Estimated by a model fitted to DFT

[ML-predicted r²SCAN+rVV10] pyrochlore Bi2Ru2O7(110)/antiperovskite K3AuO(110) stack (remark: this method failed a lab check: work of separation): ideal work of separation (W_sep) = 0.9 J/m²